orthorhombic Ti₃Fe₂Nb in Cmmm
functional: ML-r²SCAN
Drude plasma frequency: 3.98 eV

monoclinic KRb₃Sb₂O₅(100) surface in Cm, from the bulk band edges
functional: ML-HSE06
ionisation energy: 4.19 eV

K(110)/B-type pentoxide-type Nb₂O₅(110)
functional: ML-r2SCAN+rVV10
remark: this method failed a lab check
work of separation W_sep: 1.17 J/m2

tetragonal ZnMg₃₁O₃₂(112) surface in P4/mmm
functional: ML-r²SCAN
ionisation energy: 4.94 eV

tetragonal Pd₉VHf₂ in P4/mmm
functional: ML-r²SCAN
Drude plasma frequency: 2.53 eV

rhombohedral Ni₆ScGe₄(112̄0) surface in R3̄m
functional: ML-r²SCAN
workfunction: 4.44 eV

β-Ga₂O₃/β-AlIn₀.₂₅Ga₀.₇₅O₃ heterojunction, (2̄01) orientation, at the in-plane lattice constant of β-Al₀.₂₅Ga₁.₇₅O₃
functional: an ML model of a dielectric-dependent hybrid + SOC
remark: this method failed a lab check
conduction band offset (second layer relative to the first layer): 0.63 eV

triclinic S₁₅H₁₃Cl₃N₃NdO in P1̄
functional: ML-r2SCAN+rVV10
E_form: -0.49 eV per atom

copper containing dissolved technetium at 650 kelvin
functional: ML-r²SCAN
grain-boundary segregation free energy ΔG_seg: -0.30 eV

Ir(001)/rock salt-type ZrN(001)
functional: ML-r2SCAN+rVV10
remark: this method failed a lab check
work of separation W_sep: 4.26 J/m2

monoclinic Ca₂MnO₆H₆ in P2₁/c
functional: ML-r2SCAN+U, with HSE06's ε∞
static relative permittivity: 12.1

Gd on 4H-SiC(0001)
functional: ML-r2SCAN with HSE06 band edges
remark: this method failed a lab check; 4f levels left out
Schottky barrier to the conduction band: 1.09 eV

glassy Si₀.₆₂Al₀.₂₈Y₀.₁O₁.₁N₀.₄₇
functional: ML-HSE06
remark: a learned potential made the glass
predicted Eg (with band tails): 4.58 eV

Fm-3m MgSe(100) on Fm-3m Xe(111)
functional: ML-r2SCAN+rVV10
remark: this method failed a lab check
work of separation W_sep: 0.17 J/m2

monoclinic Ag₄AuBa₇ in Cm
functional: ML-r²SCAN
Drude plasma frequency: 1.95 eV

tetragonal Mn₂Ho in I4₁/amd
functional: ML-r²SCAN
remark: 4f levels left out
predicted electronic band gap: 0.00 eV

orthorhombic Ga₃BiO₆ in Pca2₁, at T = 300 K
functional: ML-r²SCAN
lattice thermal conductivity without isotope scattering: 1.70 W m-1 K-1

glassy P₇₂In₂₂Ga₆
functional: ML-r2SCAN with HSE06's shift
remark: a learned potential made the glass; this method failed a lab check
predicted Tauc gap: 1.96 eV

Ni₅Ga₃ deposited on Si(111), with segregated Ga
functional: ML-r2SCAN with HSE06 band edges
remark: this method failed a lab check
Schottky barrier to the conduction band: 0.57 eV

orthorhombic WMg₃N₄ in Pmn2₁, nitrogen-site zinc
functional: ML-r2SCAN with HSE06 band edges
remark: further charges may be stable
charge-state transition level (+/0) referenced to the VBM: 3.00 eV

cubic sodium sulfide(110) surface in Fm3̄m, from the bulk band edges
functional: ML-r2SCAN+rVV10
ionisation energy: 4.99 eV

trigonal Ga₈ZnTb₂ in P3m1
functional: ML-r²SCAN
E_form: -0.39 eV per atom

cubic YKTeS in F4̄3m
functional: ML-HSE06
predicted electronic band gap: 2.07 eV

glassy Te₆₅Sb₃₅
functional: ML-r2SCAN with HSE06's shift
remark: a learned potential made the glass; this method failed a lab check
predicted Tauc gap: 0.63 eV

amorphous Ta34W32Hf25Ge9 oxide
functional: ML-r2SCAN with HSE06's shift
remark: a learned potential made the glass; this method failed a lab check
predicted Tauc gap: 4.28 eV

HfO₂ covered by RhW
functional: ML-r²SCAN
remark: a learned potential made the glass; this method failed a lab check
Φm,eff: 4.23 eV

film of Ba₃As₂O₈(0001) on BaSnO₃(110)
functional: ML-r2SCAN+rVV10 with HSE06 band edges
valence band offset (film relative to the substrate): 0.83 eV

glassy Si₀.₇₄Hf₀.₂₆O₀.₅₅N₀.₉₇
functional: ML-r²SCAN
remark: a learned potential made the glass
dielectric constant κ (static): 10.6

glassy Te₄₃P₂₂Ge₂₀Si₁₅
functional: ML-r2SCAN+rVV10
remark: a learned potential made the glass
ΔE_form: 0.06 eV per atom

TiSb₂ deposited on diamond(110)
functional: ML-r2SCAN with HSE06 band edges
remark: this method failed a lab check
Schottky barrier to the conduction band: 4.21 eV

PbHfO3 in I4/m, (110) surface
functional: ML-r²SCAN
ionisation energy: 5.31 eV

Ti2Si2Sn3Ge3O20 in P21/c
functional: ML-r2SCAN0
remark: without LO-TO splitting
highest Γ-point phonon frequency: 993 cm⁻¹